formula & method & Gibbs energy of GB segregation [eV] \\
\hline
Ir in Al at 650 K & ML-r2SCAN & -0.63 \\
La in the Pd matrix (T = 650 K) & ML-r2SCAN & -0.93 \\
O in Rh at 450 K & ML-r2SCAN & -1.21 \\
Bi in the Rh matrix (T = 900 K) & ML-r2SCAN & -0.91 \\